In addition, the ML-estimated forbidden gap of Bi0.84Y0.16VO4 is 3.1 eV.
In addition, the ML-estimated total thermal conductivity of Sn0.78Ge0.25Te is 0.97 W/(m K).
In addition, the ML-estimated forbidden gap of As2Cs2Pd is 0.8 eV.